crystal, space group, method, bulk elastic modulus [GPa]
InSiS₃, "Ima2, No. 46", ML-r2SCAN+rVV10, 30.2